Estimated by a model fitted to DFT

2H-WS2 in P63/mmc, hexagonal, Mg_{W}–O_{S} pair; ML-estimated HSE06 (remark: shallow levels aren't counted); (−/2−) defect level above the top of the valence band: 0.66 eV
wurtzite GaN in P63mc, hexagonal, Sb_{Ga}–H_{i} pair; ML-estimated HSE06 (remark: shallow levels aren't counted); (3+/+) defect level above the top of the valence band: 1.58 eV
4H-SiC in P63mc, P on Si's site next to Zn on Si's site; ML-HSE06 (remark: shallow levels aren't counted); (+/0) defect level above the top of the valence band: 0.03 eV
β-Ga2O3 in C2/m, monoclinic, Cl_{O}–Se_{O} pair; ML-predicted HSE06 (remark: shallow levels aren't counted); (5+/3+) defect level above the top of the valence band: 0.47 eV
monoclinic ZrO2, P_{Zr}–Y_{Zr} pair; ML-HSE06 (remark: shallow levels aren't counted); (+/0) defect level above the top of the valence band: 0.67 eV
α-Al2O3, Ga_{Al}–N_{O} pair; estimated HSE06 (remark: shallow levels aren't counted); (+/0) defect level above the top of the valence band: 1.34 eV
diamond (C), Al_{C}–Au_{C} pair; ML-estimated HSE06 (remark: shallow levels aren't counted); (0/−) defect level above the top of the valence band: 2.44 eV
HfO2 in Pca21, Al on Hf's site next to Fe on Hf's site; estimated HSE06 (remark: shallow levels aren't counted); (2+/+) defect level above the top of the valence band: 0.36 eV
beta-Si3N4 in P63/m, O on N's site next to Sc on Si's site; ML-estimated HSE06 (remark: shallow levels aren't counted); (2−/4−) defect level above the top of the valence band: 5.72 eV
alpha-quartz SiO2, As_{Si}–Be_{Si} pair; ML-HSE06 (remark: shallow levels aren't counted); (0/−) defect level above the top of the valence band: 2 eV
MgO in Fm-3m, Ti on Mg's site next to interstitial Be; ML-estimated HSE06 (remark: shallow levels aren't counted); (2+/0) defect level above the top of the valence band: 5.38 eV
h-BN in P63/mmc, N on B's site next to interstitial Cu; ML-predicted HSE06 (remark: shallow levels aren't counted); (2+/+) defect level above the top of the valence band: 0.35 eV